compound, space group, theory, bare plasma frequency ωpl [eV]
Sc3TaCo8, R3m, ML-r²SCAN, 2.8
tetragonal Ta2Ti2Pt2W, P-4m2, ML-r²SCAN, 3.5
orthorhombic V48Fe12Ni3Ir, Pmmm, ML-r²SCAN, 2.9
VIr4Nb, P-3m1, ML-r²SCAN, 5.0